At the ML-r2SCAN with HSE06 band edges level, TiIr3 on AlGaN2(10-10) (remark: this method failed a lab check) shows an electron barrier of 2.1 eV.
At the ML-r2SCAN with HSE06 band edges level, Ag3Sb on a SiGe(001) substrate (remark: this method failed a lab check) shows an electron barrier of 0.8 eV.
According to ML-r2SCAN with HSE06 band edges, HfGe on an InGaP2(001) substrate (remark: this method failed a lab check) has an electron barrier of 0.8 eV.
According to ML-r2SCAN with HSE06 band edges, La4Rh3 on an AlGaSb2(110) substrate (remark: this method failed a lab check) has an electron barrier of 0.3 eV.
According to ML-r2SCAN with HSE06 band edges, Cu2Sb on a Si(001) substrate (remark: this method failed a lab check) has an electron barrier of 0.5 eV.
According to ML-r2SCAN with HSE06 band edges, AuZn on a Ge(111) substrate (remark: this method failed a lab check) has an electron barrier of 0.7 eV.
At the ML-r2SCAN with HSE06 band edges level, Zr2Ga on CdSe(000-1) (remark: this method failed a lab check) shows an electron barrier of 0.0 eV.
At the ML-r2SCAN with HSE06 band edges level, ZrRh3 on a c-BN(001) substrate (remark: this method failed a lab check) shows an electron barrier of 3.6 eV.
At the ML-r2SCAN with HSE06 band edges level, YAu on an AlN(000-1) substrate (remark: this method failed a lab check) shows an electron barrier of 2.1 eV.
According to ML-r2SCAN with HSE06 band edges, RhBi on a ZnO(10-10) substrate (remark: this method failed a lab check) has an electron barrier of 0.1 eV.
According to ML-r2SCAN with HSE06 band edges, LaB6 on a GaSb(001) substrate (remark: this method failed a lab check) has an electron barrier of 0.3 eV.
At the ML-r2SCAN with HSE06 band edges level, FeCo2Si on Ge(001) (remark: this method failed a lab check) shows an electron barrier of 0.6 eV.
At the ML-r2SCAN with HSE06 band edges level, HfN on a Si(001) substrate (remark: this method failed a lab check) shows an electron barrier of 0.5 eV.
According to ML-r2SCAN with HSE06 band edges, TaB2 on a N-terminated diamond(001) substrate (remark: this method failed a lab check) has an electron barrier of 3.4 eV.
At the ML-r2SCAN with HSE06 band edges level, Ti2N on a SiGe(001) substrate (remark: this method failed a lab check) shows an electron barrier of 0.6 eV.
At the ML-r2SCAN with HSE06 band edges level, Ca5Au3 on a Si(111) substrate, with W segregation (remark: this method failed a lab check) shows an electron barrier of 0.5 eV.
At the ML-r2SCAN with HSE06 band edges level, InBi on a 3C-SiC(110) substrate (remark: this method failed a lab check) shows an electron barrier of 0.7 eV.
According to ML-r2SCAN with HSE06 band edges, Nb3Ga on a c-BN(110) substrate (remark: this method failed a lab check) has an electron barrier of 3.0 eV.
According to ML-r2SCAN with HSE06 band edges, ScB2 on a β-Ga2O3(-201) substrate (remark: this method failed a lab check) has an electron barrier of -0.3 eV.
At the ML-r2SCAN with HSE06 band edges level, Nb5Te4 on a Si(001) substrate, with Sc segregation (remark: this method failed a lab check) shows an electron barrier of 0.3 eV.
According to ML-r2SCAN with HSE06 band edges, Ni2In3 on Cd2SeTe(110) (remark: this method failed a lab check) has an electron barrier of 0.0 eV.
According to ML-r2SCAN with HSE06 band edges, NbMnGe on a CdS(0001) substrate (remark: this method failed a lab check) has an electron barrier of -0.1 eV.
According to ML-r2SCAN with HSE06 band edges, ScZn12 on 3C-SiC(110) (remark: this method failed a lab check) has an electron barrier of 0.7 eV.
At the ML-r2SCAN with HSE06 band edges level, Pt3Pb on CdTe(001) (remark: this method failed a lab check) shows an electron barrier of 0.4 eV.
According to ML-r2SCAN with HSE06 band edges, MoNi4 on a GaN(000-1) substrate (remark: this method failed a lab check) has an electron barrier of 1.2 eV.
At the ML-r2SCAN with HSE06 band edges level, ScAg on a 6H-SiC(0001) substrate (remark: this method failed a lab check) shows an electron barrier of 1.2 eV.
According to ML-r2SCAN with HSE06 band edges, YC2 on a BP(110) substrate (remark: this method failed a lab check) has an electron barrier of 1.4 eV.
According to ML-r2SCAN with HSE06 band edges, YIr on a ZnS(001) substrate (remark: this method failed a lab check) has an electron barrier of 0.8 eV.
At the ML-r2SCAN with HSE06 band edges level, ZrGe on AlGaN2(000-1) (remark: this method failed a lab check) shows an electron barrier of 1.5 eV.
According to ML-r2SCAN with HSE06 band edges, Pd2Ge on SiGe(110) (remark: this method failed a lab check) has an electron barrier of 0.7 eV.
According to ML-r2SCAN with HSE06 band edges, ScCu2Ga on AlGaN2(0001) (remark: this method failed a lab check) has an electron barrier of 1.7 eV.
According to ML-r2SCAN with HSE06 band edges, Hf2Ga3 on F-terminated diamond(001) (remark: this method failed a lab check) has an electron barrier of 0.7 eV.